Surrogate-model predictions

Pm-3m MgAu (110) on a F-43m YPtSb (100) substrate by ML-estimated r²SCAN+rVV10 (remark: this method failed a lab check: work of separation) => separation work 1.65 J/m2
Pm-3m TmAu (110) on a R-3c GaF3 (10-14) substrate by ML-estimated r²SCAN+rVV10 (remark: this method failed a lab check: work of separation) => separation work 2.38 J/m2
Fm-3m LaMg3(111) on Pm-3m VIr3(100) by ML-estimated r²SCAN+rVV10 => separation work 3.78 J/m2
C2/c Cu6Sn5 (100) on an Ama2 Sr2GeSe4 (010) substrate by ML-estimated r²SCAN+rVV10 (remark: this method failed a lab check: work of separation) => separation work 0.82 J/m2
P4/mmm Ca3BN3 (110) on a Pnma SrCaSi (001) substrate by ML-estimated r²SCAN+rVV10 => separation work 1.31 J/m2
Fdd2 Y3Ge5(001) on Pm-3m Sr3BiN(110) by ML-estimated r²SCAN+rVV10 (remark: this method failed a lab check: work of separation) => separation work 0.91 J/m2
I4/mcm SrS2 (001) on a R-3m Tl2O (0001) substrate by ML-estimated r²SCAN+rVV10 => separation work 0.29 J/m2
Pnma NdBO3(100) on Pnma SrCaSi(001) by ML-estimated r²SCAN+rVV10 => separation work 1.45 J/m2
Cmcm Pd3Te2 (010) on a Pnma Ir2Si (100) substrate by ML-estimated r²SCAN+rVV10 => separation work 3.1 J/m2
P21/m Nb2Se3(10-1) on Fm-3m ScN(100) by ML-estimated r²SCAN+rVV10 (remark: this method failed a lab check: work of separation) => separation work 0.71 J/m2
Pbcn V2C (111) on a Fm-3m LaSb (100) substrate by ML-estimated r²SCAN+rVV10 => separation work 2.07 J/m2
R-3c Ni3C (01-12) on a P63/mmc C (0001) substrate by ML-estimated r²SCAN+rVV10 => separation work 1.08 J/m2
I4/mmm Ba2ZrO4 (001) on a R-3m KHoS2 (10-14) substrate by ML-estimated r²SCAN+rVV10 => separation work 1.13 J/m2
P63/mmc Ti2AlN(0001) on Pm-3m ZrRh3(100) by ML-estimated r²SCAN+rVV10 => separation work 5.82 J/m2
Pbcn Mo2C (010) on a C2/m Nb2Se (001) substrate by ML-estimated r²SCAN+rVV10 => separation work 2.77 J/m2
R-3m Pt2Te3 (0001) on an I4/mcm W2B (211) substrate by ML-estimated r²SCAN+rVV10 => separation work 1.75 J/m2